Estimates for ideal, clean interfaces

{"formula": "Fm-3m TaN(100)/Fd-3m YNi2(111) stack", "xc": "ML-predicted r²SCAN+rVV10", "work of separation W_sep [J m-2]": 2.5}
{"formula": "I41/amd BaCu2O2(001) on R-3m NaYS2(10-14)", "xc": "ML-predicted r²SCAN+rVV10", "work of separation W_sep [J m-2]": 1.5}
{"formula": "In(101) on V-ended SrVO3(001) (cubic perovskite structure)", "xc": "ML-predicted r²SCAN+rVV10", "remark": "this method has passed no lab check, and failed one on pairs that react", "work of separation W_sep [J m-2]": 0.8}
{"formula": "P2/c Lu2WO6(001) on P43212 ZnP2(001)", "xc": "ML-predicted r²SCAN+rVV10", "work of separation W_sep [J m-2]": 1.2}
{"formula": "Co(0001) on top of SrVO3(110)", "xc": "ML-predicted r²SCAN+rVV10", "remark": "this method has passed no lab check, and failed one on pairs that react", "work of separation W_sep [J m-2]": 1.5}
{"formula": "R-3m Bi(0001)/P6/mmm SrPd5(10-10) stack", "xc": "ML-predicted r²SCAN+rVV10", "work of separation W_sep [J m-2]": 2.2}
{"formula": "P-6m2 ZrTe(11-20)/P42/mnm SnO2(110) stack", "xc": "ML-predicted r²SCAN+rVV10", "remark": "this method failed a lab check: work of separation", "work of separation W_sep [J m-2]": 2.1}
{"formula": "Pnma TiSi(110)/Pm-3m CsPbF3(100) stack", "xc": "ML-predicted r²SCAN+rVV10", "remark": "this method failed a lab check: work of separation", "work of separation W_sep [J m-2]": 1.2}